Predictions of a model fitted to DFT for real and hypothetical materials:

ML-r²SCAN run on Fe3 Ge4 Ir1 (Pm) finished: (ρλ)_max (worst transport axis) = 58 ×10⁻¹⁶ Ω m²
ML-r²SCAN run on Ag2 Cu2 Pt5 (C2/m) finished: (ρλ)_max (worst transport axis) = 17.3 ×10⁻¹⁶ Ω m²
ML-r²SCAN run on Fe1 In2 (I4/mmm) finished: (ρλ)_max (worst transport axis) = 19.8 ×10⁻¹⁶ Ω m²
ML-r²SCAN run on Ti4CuB (P4/mcc) finished: (ρλ)_max (worst transport axis) = 25.5 ×10⁻¹⁶ Ω m²